Estimated by a model fitted to DFT

When Pm-3m LuPd(111) on Im-3m Cr(111) is calculated with ML-predicted r2SCAN+rVV10, the work of separation is 3 J/m². When a cobalt aluminide (110)/rutile-structured tin dioxide (100) stack is calculated with ML-predicted r2SCAN+rVV10 (remark: this method failed a lab check: a work of adhesion's change between two substrates), the work of separation is 2.8 J/m². We ran ML-predicted r2SCAN+rVV10 on a lithium telluride (110)/PrCuS2(001) stack and found that its work of separation is 0.5 J/m². When a vanadium monoboride (010)/LaCuO2(01-12) stack is calculated with ML-predicted r2SCAN+rVV10 (remark: this method failed a lab check: work of separation), the work of separation is 2.5 J/m². When a diniobium carbide (201)/Ir4Si5(001) stack is calculated with ML-predicted r2SCAN+rVV10, the work of separation is 4.5 J/m². When a SrMg(111)/PtIn2(111) stack is calculated with ML-predicted r2SCAN+rVV10, the work of separation is 1.8 J/m². We ran ML-predicted r2SCAN+rVV10 on a Ca2Pt3O8(0001)/RbSmO2(0001) stack and found that its work of separation is 1.1 J/m². When Mo(110) on Al2SiO5(001) (andalusite structure) is calculated with ML-predicted r2SCAN+rVV10 (remark: this method failed a lab check: a work of adhesion's change between two substrates), the work of separation is 1.5 J/m². We ran ML-predicted r2SCAN+rVV10 on a BaAgSb(0001)/magnesium chloride (0001) stack and found that its work of separation is 0.3 J/m². We ran ML-predicted r2SCAN+rVV10 on a Mo3Ge(111)/InSiTe3(0001) stack (remark: this method failed a lab check: work of separation) and found that its work of separation is 2.5 J/m². We ran ML-predicted r2SCAN+rVV10 on a hexagonal yttrium disilicide (11-20)/strontium fluoride (111) stack (remark: this method failed a lab check: work of separation) and found that its work of separation is 0.8 J/m². We ran ML-predicted r2SCAN+rVV10 on a CaZn2P2(0001)/zinc selenide (111)A stack and found that its work of separation is 0.9 J/m². When an Al3Sc(111)/B-terminated aluminium diboride-structured titanium diboride (0001) stack is calculated with ML-predicted r2SCAN+rVV10 (remark: this method has passed no lab check, and failed one on pairs that react), the work of separation is 3.9 J/m². We ran ML-predicted r2SCAN+rVV10 on P-6m2 WC(10-10) on R-3m KBiS2(10-14) (remark: this method failed a lab check: work of separation) and found that its work of separation is 0.8 J/m². When a diplatinum silicide (100)/titanium diboride (10-12) stack is calculated with ML-predicted r2SCAN+rVV10, the work of separation is 3.8 J/m². When a TbHg(111)/LuNiSb(100) stack is calculated with ML-predicted r2SCAN+rVV10 (remark: this method failed a lab check: work of separation), the work of separation is 2.2 J/m².